# Approximate values from a learned model (not simulated directly)

[an ML model of a dielectric-dependent hybrid + SOC] interface of β-Al₂O₃ with β-Al₁.₂₅In₀.₂₅Ga₀.₅O₃, coherently strained to (010)-oriented β-Al₀.₂₅In₀.₂₅Ga₁.₅O₃ (remark: this method failed a lab check): electron barrier from β-Al₂O₃ into β-Al₁.₂₅In₀.₂₅Ga₀.₅O₃ = -1.24 eV
[ML-DFT-r2SCAN] LiAl(SO4)2 [C2/m], (010) surface: γ_surf = 0.50 J/m²
[ML-DFT-r2SCAN] Ni3Sb2Se9 [C2/m], (20-1) surface: γ_surf = 0.13 J/m²
[ML-r2SCAN+rVV10] CuLiCl₄ [C2/c]: CBM effective mass = 2.18 mₑ
[an ML model of a dielectric-dependent hybrid + SOC] interface of LaLuₓY₁₋ₓO₃ (x = 0.75) with LaScₓLu₁₋ₓO₃ (x = 0.25), coherently strained to (001)-oriented PbZr₀.₅Sn₀.₅O₃ (remark: this method failed a lab check): hole barrier from LaLu₀.₇₅Y₀.₂₅O₃ into LaSc₀.₂₅Lu₀.₇₅O₃ = 0.00 eV
[ML-DFT-r2SCAN] CrMn₄Se₈ [R3̄m]: formation enthalpy = -0.75 eV/atom
[ML-DFT-HSE06] VScO₄ [Cmcm], neutral missing O atom (Va_O), O-rich: formation energy = 5.06 eV
[ML-DFT-r2SCAN] HfNi2Si2 on GaAs(001): energy per unit interface area = 1.07 J/m²
[ML-r2SCAN+rVV10 with HSE06 band edges] tetragonal ZnF₂(100)/tetragonal Ba₂CaWO₆(112) heterointerface: hole barrier from ZnF₂ into Ba₂CaWO₆ = -1.66 eV
[ML-DFT-r2SCAN] AgMg [P6₃/mmc], (Mg_Ag + Ag_Mg) defect complex, charge: 0: E_f (close antisite pair) = 0.83 eV
[ML-DFT-r2SCAN] ScRe₂/AlP(001) stack: energy per unit interface area = 0.49 J/m²
[ML-r2SCAN+rVV10] SnBa₃S₄ [I4/mmm]: mh = 0.267 mₑ
[ML-DFT-r2SCAN] NpCo₃Ca₄S₈ [R3̄m]: mh = 3.09 mₑ
[ML-r2SCAN with HSE06's shift] a-Ta₀.₆₃Ge₀.₃₇O₂.₃₁₅ (remark: a learned potential made the glass; this method failed a lab check): estimated Tauc gap energy ET = 4.92 eV
[ML-r2SCAN+rVV10] Ca₂Sr₂TeS₃ [P2/c]: CBM effective mass = 0.42 mₑ
[ML-DFT-r2SCAN] Cu₂Ir₂Co₂TiZr [P4̄m2]: estimated VBM–CBM gap = 0.00 eV